ML-r2SCAN+U gives the Ni3Sb4As2O18 (0001) surface [P-31m] (from the bulk band edges) an ionization potential of 7.72 eV.